{"formula": "Mg(OH)Cl", "sg": "P6₃mc", "case": "(10-10) face", "xc": "ML-r2SCAN+rVV10", "surface energy γ [J/m²]": 0.59}